Surrogate-model predictions

formula & space group & system & functional & remark & result \\
\hline
BN & F$\bar{4}$3m & defect pair of an iron interstitial defect and a vanadium interstitial defect & surrogate HSE & - & pair binding energy (> 0 is attractive) for (Fe$_{\mathrm{i}}$–vanadium$_{\mathrm{i}}$)′ from Fe$_{\mathrm{i}}^{×}$ + vanadium$_{\mathrm{i}}$′ 1.9 eV \\
tetragonal ZrO$_2$ & - & ruthenium interstitial migration, neutral & ML-estimated r²SCAN & - & migration barrier 1.66 eV \\
wurtzite GaN & P6$_3$mc & (S$_{\mathrm{N}}$–Sb$_{\mathrm{Ga}}$) defect complex & surrogate HSE & shallow levels aren't counted & transition level ε(3+/2+) measured from the VBM 2.76 eV \\
alpha-Al$_2$O$_3$ & - & (As$_{\mathrm{Al}}$–C$_{\mathrm{Al}}$) defect complex & estimated HSE & - & pair binding energy (> 0 is attractive) for (As$_{\mathrm{Al}}$–C$_{\mathrm{Al}}$)′′′ from As$_{\mathrm{Al}}$′′ + C$_{\mathrm{Al}}$′ 2.35 eV \\
4H-SiC & - & (Ti$_{\mathrm{Si}}$–Cu$_{\mathrm{i}}$) defect complex & ML-predicted HSE & - & pair binding energy (> 0 is attractive) for (Ti$_{\mathrm{Si}}$–Cu$_{\mathrm{i}}$)′ from Ti$_{\mathrm{Si}}^{×}$ + Cu$_{\mathrm{i}}$′ 0.88 eV \\
calcium fluoride CaF$_2$ & Fm$\bar{3}$m & (Cl$_{\mathrm{F}}$–P$_{\mathrm{Ca}}$) defect complex & surrogate HSE & shallow levels aren't counted & transition level ε(4+/3+) measured from the VBM 0.29 eV \\
monoclinic HfO$_2$ & P2$_1$/c & (Zr$_{\mathrm{Hf}}$–Ni$_{\mathrm{i}}$) defect complex & ML-HSE & shallow levels aren't counted & transition level ε(1−/2−) measured from the VBM 5.43 eV \\
Ge-I & - & (Ga$_{\mathrm{Ge}}$–Zn$_{\mathrm{Ge}}$) defect complex & ML-predicted HSE & - & pair binding energy (> 0 is attractive) for neutral pair from neutral constituents -0.11 eV \\
2H-AlN & - & (Mn$_{\mathrm{Al}}$–N$_{\mathrm{Al}}$) defect complex & ML-estimated HSE & shallow levels aren't counted & transition level ε(3−/4−) measured from the VBM 5.06 eV \\
zinc-blende SiGe & F-43m & Bi on Ge's site next to vanadium (V, which isn't a vacancy) on Ge's site, an ordered alloy & ML-HSE & - & pair binding energy (> 0 is attractive) for (Bi$_{\mathrm{Ge}}$–vanadium$_{\mathrm{Ge}}$)$^{×}$ from Bi$_{\mathrm{Ge}}^{•}$ + vanadium$_{\mathrm{Ge}}$′ 0.45 eV \\
β-Si$_3$N$_4$ & P6$_3$/m & (Ag$_{\mathrm{Si}}$–Sr$_{\mathrm{Si}}$) defect complex & ML-predicted HSE & - & pair binding energy (> 0 is attractive) for (Ag$_{\mathrm{Si}}$–Sr$_{\mathrm{Si}}$)$^{×}$ from Ag$_{\mathrm{Si}}^{×}$ + Sr$_{\mathrm{Si}}^{×}$ 1.57 eV \\
diamond cubic Si & Fd$\bar{3}$m & (Cu$_{\mathrm{i}}$–Cu$_{\mathrm{i}}$) defect complex & ML-estimated HSE & shallow levels aren't counted & transition level ε(1+/0) measured from the VBM 0.67 eV \\